Estimated by a model fitted to DFT

ML-predicted r2SCAN+rVV10 gives Aem2 Ta3S2(010) on P4/mbm V3B2(100) a work of separation of 2.07 J/m².

ML-predicted r2SCAN+rVV10 gives the Ag(110) (Fm-3m)/Bi₂MgO₆(110) (P4₂/mnm) interface (remark: this method failed a lab check: work of separation) a work of separation of 2.11 J/m².

ML-predicted r2SCAN+rVV10 gives the ScAlN₂(110) (Pmc2₁) [wurtzite (10-10)]/BAs(110) (F-43m) interface a work of separation of 2.51 J/m².

ML-predicted r2SCAN+rVV10 predicts that the MnPt(110) (P4/mmm)/Sr₂Nb₂O₇(010) (Cmc2₁) interface (remark: this method failed a lab check: work of separation) has a work of separation of 1.09 J/m².

ML-predicted r2SCAN+rVV10 gives Pm-3m KMgF3(100) on Pnma Sb2Se3(100) a work of separation of 0.24 J/m².

ML-predicted r2SCAN+rVV10 predicts that the TmN(100) (Fm-3m)/Rb₂O(100) (Fm-3m) interface has a work of separation of 0.33 J/m².

ML-predicted r2SCAN+rVV10 predicts that the ScAl₃(111) (Pm-3m)/Sb₂Te(0001) (P-3m1) interface has a work of separation of 0.87 J/m².

ML-predicted r2SCAN+rVV10 predicts that the LaNi₂(110) (Fd-3m)/PrB₆(111) (Pm-3m) interface has a work of separation of 2.52 J/m².

ML-predicted r2SCAN+rVV10 predicts that the NbIr(101) (P4/mmm)/La₂O₂S(01-11) (P-3m1) interface (remark: this method failed a lab check: work of separation) has a work of separation of 1.53 J/m².

ML-predicted r2SCAN+rVV10 predicts that the LaPb₃(110) (Pm-3m)/CaO(100) (Fm-3m) interface (remark: this method failed a lab check: work of separation) has a work of separation of 0.77 J/m².

ML-predicted r2SCAN+rVV10 predicts that Be(0001) deposited on In₂O₃(110) (bixbyite type) (remark: this method failed a lab check: a work of adhesion's change between two substrates) has a work of separation of 2.56 J/m².

ML-predicted r2SCAN+rVV10 gives the TbZn(110) (Pm-3m)/MoGe₂(001) (Pnma) interface a work of separation of 3.07 J/m².

ML-predicted r2SCAN+rVV10 gives the Ni₂Si(001) (Pnma)/Na₂Te(111) (Fm-3m) interface (remark: this method failed a lab check: work of separation) a work of separation of 0.78 J/m².

ML-predicted r2SCAN+rVV10 gives the MgB₉N(0001) (R-3m)/MoS₂(0001) (P6₃/mmc) interface a work of separation of 0.7 J/m².

ML-predicted r2SCAN+rVV10 predicts that Pb(001) on BeO(10−10) (wurtzite structure) (remark: this method failed a lab check: a work of adhesion's change between two substrates) has a work of separation of 0.37 J/m².

ML-predicted r2SCAN+rVV10 gives I4/mcm Ta2B(001) on P21/m ZrTe3(10-1) a work of separation of 2.64 J/m².